Crystal, Space group, Method, εs
nickel tantalate, "P321, no. 150", "ML-r2SCAN+U, with HSE06's ε∞", 36.9
BeCd3Se4, "Pmn21, no. 31", ML-r2SCAN and r2SCAN+rVV10, 9.6
MgAg2S2, "I41/amd, no. 141", ML-r2SCAN and r2SCAN+rVV10, 9.4
Zr2TiO6, "P42/mnm, no. 136", ML-DFT (r2SCAN), 76
Nd4FeOS6, "P63mc, no. 186", ML-DFT (r2SCAN), 22.2
V3WS6, P6322, ML-DFT (r2SCAN), 18.3
KYS2, "R-3m, no. 166", ML-DFT (r2SCAN), 11.0
Sr2La2O5, "C2/c, no. 15", ML-DFT (r2SCAN), 24.1
NaMnFeO4, "P-1, no. 2", ML-r2SCAN+U and HSE06, 12.0
Li3Pb(AlO3)2, "P-1, no. 2", ML-DFT (r2SCAN), 12.3
metaboric acid, "P1, no. 1", ML-DFT (r2SCAN), 6.13
TbBiO3, "P63cm, no. 185", "ML-r2SCAN, with HSE06's ε∞", 17.4